A fitted model's guesses:

ML-r²SCAN+rVV10 with HSE06 band edges gives cesium dichloroiodide (10-11) [R-3m] grown on MgAs$_4$(100) [P4$_1$2$_1$2] a VBM of CsICl$_2$ relative to MgAs$_4$ of -1.35 eV.

ML-r²SCAN+rVV10 with HSE06 band edges gives strontium chloride (111) [Fm-3m] grown on Ga$_4$GeO$_8$(20-1) [C2/m] a VBM of SrCl$_2$ relative to Ga$_4$GeO$_8$ of 1.30 eV.

ML-r²SCAN+rVV10 with HSE06 band edges predicts that Immm CsS(010) on P42/mnm MgH2(101), fit 2 has a VBM of CsS relative to MgH$_2$ of 1.46 eV.

ML-r²SCAN+rVV10 with HSE06 band edges predicts that Pnma GdGaO3(100) on P21/c Ca3WO6(001) (remark: 4f levels left out) has a VBM of GdGaO$_3$ relative to Ca$_3$WO$_6$ of -0.01 eV.